A fitted model's guesses for materials that may not exist (not simulated directly).

crystal; functional; remark; work of separation [J/m²]
Ce(111) deposited on rock salt-type LiCl(110); ML-r²SCAN+rVV10; this method failed a lab check; 0.66
Zn(0001) deposited on SiO2(110) (rutile type); ML-r²SCAN+rVV10; this method failed a lab check; 0.49
Rh(111) deposited on cubic perovskite-type KMgF3(110); ML-r²SCAN+rVV10; this method failed a lab check; 0.61
Pb(111) deposited on orthorhombic perovskite-type SrSnO3(001); ML-r²SCAN+rVV10; this method failed a lab check; 0.77
Pb(001) deposited on FeB-type ZrSi(111); ML-r²SCAN+rVV10; this method failed a lab check; 1.30
CuPd(110) on LaOCl(001) (matlockite structure); ML-r²SCAN+rVV10; this method failed a lab check; 0.64
Pt(111) deposited on FeSi-type RhSi(001); ML-r²SCAN+rVV10; this method failed a lab check; 3.84
Pt(001) deposited on fluorite-type CoSi2(110); ML-r²SCAN+rVV10; this method failed a lab check; 4.77
Sr(001) on Mo-ended Mo3Si(110) (A15 structure); ML-r²SCAN+rVV10; this method failed a lab check; 1.93
Ag(111) deposited on pseudobrookite-type Ta3N5(110); ML-r²SCAN+rVV10; this method failed a lab check; 1.03
Zr(0001) deposited on orthorhombic perovskite-type LaScO3(001); ML-r²SCAN+rVV10; this method failed a lab check; 2.17
Ti(0001) deposited on orthorhombic perovskite-type NaTaO3(001); ML-r²SCAN+rVV10; this method failed a lab check; 2.77
W(110) on N-ended TaN(11−21) (ε-TaN structure); ML-r²SCAN+rVV10; this method failed a lab check; 4.01
CuZn(110) deposited on rock salt-type KCl(001); ML-r²SCAN+rVV10; this method failed a lab check; 0.29
Pb(001) deposited on TaN-terminated ε-Fe2N-type Ta2N(10−11); ML-r²SCAN+rVV10; this method failed a lab check; 1.33
Ir(111) deposited on rutile-type MgF2(110); ML-r²SCAN+rVV10; this method failed a lab check; 0.57
Ce(111) on Al-ended LiAlO2(101) (γ-LiAlO2 structure); ML-r²SCAN+rVV10; this method failed a lab check; 2.16
Nb(110) deposited on rutile-type MgF2(110); ML-r²SCAN+rVV10; this method failed a lab check; 0.81
TiN(001) on Ni2Si(100) (Co2Si structure); ML-r²SCAN+rVV10; this method failed a lab check; 2.27
Pb(111) deposited on FeB-type HfSi(111); ML-r²SCAN+rVV10; this method failed a lab check; 1.38
Zr(0001) deposited on ZrO2(001) (baddeleyite type); ML-r²SCAN+rVV10; this method failed a lab check; 2.66
RuAl(110) deposited on GeO2(100) (rutile type); ML-r²SCAN+rVV10; this method failed a lab check; 1.61
RuAl(110) deposited on molybdenum disilicide-type MoSi2(101); ML-r²SCAN+rVV10; this method failed a lab check; 4.09
Pb(111) deposited on Ta-terminated TaN(10−11) (tungsten carbide type); ML-r²SCAN+rVV10; this method failed a lab check; 2.32